Surrogate-model predictions

{"formula": "orthorhombic Sn2S3(001) with a FeB-type TiB(101) overlayer", "xc": "ML-estimated r²SCAN+rVV10", "remark": "this method failed a lab check: work of separation", "separation work [J/m2]": 3.67}
{"formula": "Pd(001)/HfGeO4(001)", "xc": "ML-estimated r²SCAN+rVV10", "remark": "this method failed a lab check: a work of adhesion's change between two substrates", "ideal work of separation (W_sep) [J/m2]": 0.99}
{"formula": "tetragonal BaS3(001) with a NaCl-type NaI(100) overlayer", "xc": "ML-estimated r²SCAN+rVV10", "separation work [J/m2]": 0.21}
{"formula": "tetragonal Si3Ge(112) [diamond structure (110)] with a cubic Rb2S(110) overlayer", "xc": "ML-estimated r²SCAN+rVV10", "separation work [J/m2]": 0.97}
{"formula": "orthorhombic LaYO3(100) with a body-centered cubic Nb(110) overlayer", "xc": "ML-estimated r²SCAN+rVV10", "remark": "this method failed a lab check: work of separation", "separation work [J/m2]": 1.91}
{"formula": "orthorhombic Ca3GeO(011) with a cubic YH2(111) overlayer", "xc": "ML-estimated r²SCAN+rVV10", "remark": "this method failed a lab check: work of separation", "separation work [J/m2]": 1.54}
{"formula": "Fm-3m Al(100) on F-43m ZnSe(110)", "xc": "ML-estimated r²SCAN+rVV10", "remark": "this method failed a lab check: work of separation", "separation work [J/m2]": 0.7}
{"formula": "B2 SmRh(100) with a hexagonal NbB2(11-20) overlayer", "xc": "ML-estimated r²SCAN+rVV10", "separation work [J/m2]": 4.34}